Surrogate-model predictions

Crystal; Symmetry; System; Functional; Remark; Result
monoclinic HfO2; P21/c; Ta on Hf's site next to interstitial Cu; ML-predicted hybrid DFT (HSE06); shallow levels aren't counted; acceptor level (0/−1) above Ev 4.84 eV
CuAu-I ordered InGaAs2; P-4m2; Al on In's site next to interstitial C, an ordered alloy; ML-predicted hybrid DFT (HSE06); shallow levels aren't counted; transition level (+2/0) above Ev 0.21 eV
diamond cubic silicon; Fd-3m; lattice vacancy adjacent to iron in an interstitial position; ML-estimated hybrid DFT (HSE06); shallow levels aren't counted; acceptor level (0/−1) above Ev 0.81 eV
Si2N2O; Cmc21; Be on Si's site next to interstitial Fe; estimated hybrid DFT (HSE06); shallow levels aren't counted; acceptor level (0/−1) above Ev 2.04 eV
diamond (carbon); -; substitutional aluminum adjacent to substitutional platinum; ML-estimated hybrid DFT (HSE06); shallow levels aren't counted; acceptor level (0/−1) above Ev 2.9 eV
ZB indium phosphide; -; iron substituting for indium adjacent to gallium substituting for indium; ML-hybrid DFT (HSE06); shallow levels aren't counted; acceptor level (0/−1) above Ev 0.73 eV
α-alumina; -; carbon substituting for oxygen adjacent to indium substituting for aluminum; ML-estimated hybrid DFT (HSE06); shallow levels aren't counted; acceptor level (0/−1) above Ev 3.66 eV
antiferrodistortive strontium titanate; -; niobium substituting for titanium adjacent to tungsten substituting for titanium; surrogate hybrid DFT (HSE06); shallow levels aren't counted; triple donor level (+3/+2) above Ev 2.98 eV
molybdenite (molybdenum disulfide); P63/mmc; molybdenum on the sulfur site adjacent to zinc substituting for molybdenum; ML-hybrid DFT (HSE06); shallow levels aren't counted; double acceptor level (−1/−2) above Ev 0.93 eV
zinc-blende GaP; F-43m; Sb on Ga's site next to a vacancy of Ga; surrogate hybrid DFT (HSE06); shallow levels aren't counted; transition level (−1/−3) above Ev 2.14 eV
h-boron nitride; -; boron on the nitrogen site adjacent to scandium substituting for boron; ML-predicted hybrid DFT (HSE06); shallow levels aren't counted; double donor level (+2/+1) above Ev 1.22 eV
2H-WSe2; P63/mmc; Mo on W's site next to interstitial Mn; estimated hybrid DFT (HSE06); shallow levels aren't counted; triple donor level (+3/+2) above Ev 0.21 eV
diamond-cubic Ge; Fd-3m; C on Ge's site next to Cl on Ge's site; estimated hybrid DFT (HSE06); shallow levels aren't counted; donor level (+1/0) above Ev 0.57 eV
cubic boron arsenide; F-43m; hafnium substituting for boron adjacent to niobium substituting for boron; ML-hybrid DFT (HSE06); shallow levels aren't counted; donor level (+1/0) above Ev 1.81 eV
alpha-gallium nitride; -; carbon substituting for nitrogen adjacent to fluorine in an interstitial position; surrogate hybrid DFT (HSE06); shallow levels aren't counted; transition level (+2/0) above Ev 0.92 eV
rutile SnO2; P42/mnm; Al on Sn's site next to interstitial Ni; estimated hybrid DFT (HSE06); shallow levels aren't counted; donor level (+1/0) above Ev 2.48 eV